Learned estimates of DFT results (not calculations)

ML-r²SCAN with HSE06 band edges gives N on the O site (N(O)) in BaMo4O8(PO4)2 (I-42m, tetragonal) (remark: further charges may be stable) a (0/-1) acceptor level above the valence band of 1.92 eV.
ML-r²SCAN+rVV10 with HSE06 band edges predicts that the cubic ScPdSb (100)/hexagonal CdS (10-10) interface has a valence band lineup (ScPdSb measured from CdS) of 2.18 eV.